Estimated by a model fitted to DFT

[ML-estimated r²SCAN+rVV10] Fm-3m Ir(100)/P4_2/mnm IrO2(101) stack: interface separation energy = 3.5 J/m²
[ML-estimated r²SCAN+rVV10] P-6m2 MoP(0001)/R3m MoS2(0001) stack (remark: this method failed a lab check: work of separation): interface separation energy = 2.4 J/m²
[ML-estimated r²SCAN+rVV10] Pa-3 CuS2(110) on Pnma LaInO3(100) (remark: this method failed a lab check: work of separation): interface separation energy = 1.2 J/m²
[ML-estimated r²SCAN+rVV10] I4_1/amd Mo2N(100)/Pmmn Cu3Ge(001) stack: interface separation energy = 2.8 J/m²
[ML-estimated r²SCAN+rVV10] I4_1md NbAs(001)/C2/c BiVO4(010) stack (remark: this method failed a lab check: work of separation): interface separation energy = 2.3 J/m²
[ML-estimated r²SCAN+rVV10] Sr(111)/WB(112) interface (remark: this method has passed no lab check, and failed one on pairs that react): work of interfacial separation per unit area = 2.2 J/m²
[ML-estimated r²SCAN+rVV10] C2/m NbTe2(10-1) on P-62m Pd2Si(11-21): interface separation energy = 0.8 J/m²
[ML-estimated r²SCAN+rVV10] Fm-3m ZrB12(110)/Pm-3m Ti3InN(110) stack: interface separation energy = 5.6 J/m²